Surrogate-model predictions

We ran estimated r²SCAN+rVV10 on Fm-3m Co(111) on Im-3m K(100) and found that its work of separation is 1.15 J/m². We ran estimated r²SCAN+rVV10 on α-Pa(101) grown on orthorhombic Fe₃Al₂Si₄(001) and found that its work of separation is 4.37 J/m².